Values estimated by a neural network for real and hypothetical materials:

With ML-r²SCAN, we obtain for an orthorhombic HfTi2N(110) slab (Cmmm, orthorhombic) a specific surface energy of 2.5 J/m^2.
Calculations on the (110) surface of Sc3ZrRu2 (P4/mmm) with ML-r²SCAN yield a specific surface energy of 1.7 J/m^2.
With ML-HSE06, we obtain for the (211) surface of NaGaH4 (I41/a) (from the bulk band edges) an ionization potential (IP) of 7.5 eV.
With ML-r²SCAN, we obtain for monoclinic Nb2WRe5N12 (Cm, monoclinic) a modulus of rigidity (G) of 146 GPa.
With ML-r²SCAN, we obtain for trigonal KGaP2O7 (P-31m, trigonal) a r2SCAN electronic dielectric constant of 2.6.
Calculations on tetragonal BaMo4Se8(MnSe4)2 (I-42m, tetragonal) with ML-r2SCAN+U yield an electronic dielectric constant of 10.
With ML-r²SCAN, we obtain for cubic AlAsO4 (F-43m, cubic) (remark: without LO-TO splitting) a highest phonon wavenumber at q = 0 (without LO–TO splitting) of 1070 cm-1.
With ML-r2SCAN with HSE06 band edges, we obtain for a Nb(Mg) center in monoclinic Mg4Nb2O9 (P21/c, monoclinic) (remark: further charges may be stable) a (+/0) thermodynamic transition level above the valence band edge of 4.2 eV.
Calculations on Sr3NiAs2S2 (Cmcm) with ML-r²SCAN yield an electronic dielectric constant of 8.
Calculations on monoclinic PtSi2O6 (C2/c, monoclinic) with ML-HSE06 yield an enthalpy of formation of -2.0 eV atom⁻¹.
Calculations on Tl8SnSi6O18 (R-3m) with ML-r²SCAN yield an ε(0) of 17.
Calculations on a trigonal NaMoTeO6(0001) slab (P-31c, trigonal) with ML-r²SCAN yield an ionization potential (IP) of 4.9 eV.
With ML-HSE06, we obtain for P4(SO4)W (Pmc21) an enthalpy of formation of -1.2 eV atom⁻¹.
With ML-r2SCAN+rVV10 with HSE06 band edges, we obtain for a TaB2(10-11)/K2S(111) Schottky contact (remark: this method failed a lab check) a Schottky barrier to the conduction band of 1.9 eV.
Calculations on Pna21 ZnCl2(010) on P3121 Te(10-10) with ML-r2SCAN+rVV10 with HSE06 band edges yield a valence band offset E_v(ZnCl2) − E_v(Te) of -3.2 eV.
Calculations on amorphous Sn50Si27Ag23 oxide with ML-r2SCAN+rVV10 (remark: a learned potential made the glass) yield a Young's modulus (Y) of 88 GPa.
Calculations on the Al0.6875In0.3125N/InAs interface on a (0001) GaN substrate with ML-HSE06 + spin-orbit coupling (remark: this method failed a lab check) yield a valence band offset E_v(In0.3125Al0.6875N) − E_v(InAs) of -1.2 eV.
With ML-G0W0 with spin-orbit coupling, we obtain for monoclinic Zn4In3BSb4Se4 (C2/c, monoclinic) an estimated bandgap energy of 0.9 eV.
With ML-PBEsol, we obtain for orthorhombic YMgGa4 (Immm, orthorhombic) a modulus of rigidity (G) of 41 GPa.
With ML-r²SCAN, we obtain for tetragonal Ac2Mn4Zn21Ga3Au8 (P4/mmm, tetragonal) an enthalpy of formation of -0.3 eV atom⁻¹.
With ML-r²SCAN, we obtain for a V(C)× center in monoclinic LaYTeC2 (C2/m, monoclinic) (C-rich) a formation enthalpy of 1.6 eV.
With ML-r²SCAN, we obtain for tetragonal Mn3SiSe5 (I4/mcm, tetragonal) an estimated bandgap energy of 0.9 eV.
With ML-r2SCAN with HSE06 band edges, we obtain for ZnO(0001) contacted by TaB2 (remark: this method failed a lab check) a Schottky barrier to the conduction band of -0.5 eV.
Calculations on a cubic ordered CaSrO3(100) slab (I213, cubic) with ML-r²SCAN yield a specific surface energy of 0.7 J/m^2.
Calculations on triclinic C16H15FO4 (P-1, triclinic) with ML-r2SCAN+rVV10 yield a hole effective mass of 12 m_0.
With ML-r²SCAN, we obtain for trigonal Y3Ge2P4Rh3 (P31m, trigonal) a mean linear CTE at room temperature of 10 ppm/°C.
With ML-r²SCAN, we obtain for BaTaNbP2O11 (Pmn21) an electronic dielectric constant of 3.5.
With ML-r2SCAN with hybrid band edges, we obtain for amorphous La0.9Mg0.1O1.45 in contact with InAlAs2 (remark: a learned potential made the glass; this method failed a lab check) a ΔE_c (La0.9Mg0.1O1.45 relative to InAlAs2) of 1.9 eV.
With ML-r2SCAN with hybrid band edges, we obtain for amorphous Y0.8Al0.2O1.5 in contact with GaN (remark: a learned potential made the glass; this method failed a lab check) a ΔE_c (Y0.8Al0.2O1.5 relative to GaN) of 1.6 eV.
Calculations on Fm-3m Ir(111) on I-42d AgGaSe2(103) with ML-r2SCAN+rVV10 with HSE06 band edges (remark: this method failed a lab check) yield a Schottky barrier to the conduction band of 0.5 eV.
With ML-r2SCAN+rVV10 with HSE06 band edges, we obtain for P2/c ZnWO4(010) on I-42d CuAlSe2(101) a valence band offset E_v(ZnWO4) − E_v(CuAlSe2) of -2.9 eV.
Calculations on IrF3(10-14) deposited on Ge(110) with ML-r2SCAN+rVV10 with HSE06 band edges yield a valence band offset E_v(IrF3) − E_v(Ge) of -0.8 eV.